Estimates for ideal, clean interfaces

| compound | method | remark | result |
|---|---|---|---|
| Fd-3m SrPd2(111) on P63/mmc Ti3Al(10-10) | estimated r2SCAN+rVV10 | - | work of separation per unit area 2.6 J/m2 |
| B$_2$O$_3$ (01$\bar{1}$1)–TiN (001) interface | estimated r2SCAN+rVV10 | this method failed a lab check: a work of adhesion's change between two substrates | interface separation energy 0.8 J/m2 |
| Ti$_2$N (110)–Pt$_3$Sn (111) interface | estimated r2SCAN+rVV10 | this method has passed no lab check, and failed one on pairs that react | interface separation energy 3.9 J/m2 |
| P4/nmm TaMoN(001) on P6422 TaSi2(10-11) | estimated r2SCAN+rVV10 | - | work of separation per unit area 1.8 J/m2 |